Compound	Symmetry	Functional	Remark	Result
Sc$_2$Ti$_2$Cu$_2$C$_3$ (10-10) surface	P-3m1	an ML model of the study of adsorption in HSE06+D4 (starting from r2SCAN's structures)	-	adsorption energy of CO by HSE06+D4 -2.37 eV
RaSiO$_3$	P6$_3$/mmc	ML-HSE06	without LO-TO splitting	top optical phonon 867 cm⁻¹
NbIr3 on ZnTe(001)	-	ML-r2SCAN with HSE06 band edges	this method failed a lab check	electron barrier 1.49 eV
amorphous Se$_{0.37}$Sb$_{0.31}$Zr$_{0.2}$Ag$_{0.12}$	-	ML-r2SCAN+rVV10	a learned potential made the glass	density 6.09 g/cm³
La$_3$AlVSe$_7$	P6$_3$	ML-r2SCAN+rVV10 and HSE06	-	static permittivity 15.3
IrGa/Ge (100) metal-semiconductor junction	-	ML-r2SCAN with HSE06 band edges	this method failed a lab check	electron barrier 0.61 eV
amorphous S$_{0.81}$Ga$_{0.19}$	-	ML-HSE06	a learned potential made the glass	predicted gap without tail states 2.35 eV
Si$_4$WMn	P-3m1	ML-r2SCAN	-	predicted band gap 0.00 eV